crystal	symmetry	system	functional	remark	result
Sr₁₅Cr₅C₆N₉	Cmcm	-	ML-r²SCAN	-	estimated energy gap 0.0 eV
Cu₂RuIr₂	Immm	-	ML-HSE06	-	estimated energy gap 0.0 eV
GaAs/GaAs₀.₄₃₇₅P₀.₅₆₂₅ interface, strained to InP (001)	-	-	ML-HSE06 + SOC	this method failed a lab check	VBO (first layer relative to the second layer) 0.1 eV
MgRu₂S₄	R3m	-	ML-r²SCAN	-	bulk modulus B 106 GPa
Hf₄Ga₄CuIr₃Rh₄	F4̄3m	-	ML-r²SCAN	-	ħω_p 2.8 eV
non-crystalline Sb₁₆Te₁₆S₆₈ (at.%)	-	-	ML-HSE06	a learned potential made the glass	estimated bandgap energy with band tails omitted 1.8 eV
Rb₂CrSe₃	C2/c	(131) surface	ML-r²SCAN+U+rVV10	-	ionization energy 4.2 eV
two-layer TaRuTe₄	-	-	ML-r²SCAN+rVV10	this method failed a lab check	interfacial work of separation 0.36 J/m²
LiMn₂F₅	P4̄m2	-	ML-r²SCAN+U	-	m_e* 0.6 mₑ
Ni(111) contact to ML MoSe₂	-	-	ML-r²SCAN+rVV10	-	work per unit area to rigidly separate the interface 1.2 J/m²
two-layer Pt₃SeI₇	-	-	ML-r²SCAN+rVV10	this method failed a lab check	interfacial work of separation 0.30 J/m²
Zn2SnO4	Imma	Bi on Sn's site, in the growth that favours it most	ML-r²SCAN with HSE06 band edges	further charges may be stable	defect formation enthalpy with the Fermi energy at midgap 1.3 eV
K₄LiAgAs₂Se₈	P2₁/m	-	ML-r²SCAN+rVV10	-	hole effective mass 1.6 mₑ
RbFe₂SiSn₄Au₅	Cmcm	(010) surface	ML-RPBE	-	E_ads of CH₃ (RPBE) 1.0 eV
RuPb on HfSiO₄	-	-	ML-r²SCAN	a learned potential made the glass	unrelaxed W_ad 0.1 J/m²
non-crystalline Ge₇₂Te₅S₂₃ (at.%)	-	-	ML-r²SCAN+rVV10	a learned potential made the glass	mass density (ρ) 4.6 g cm⁻³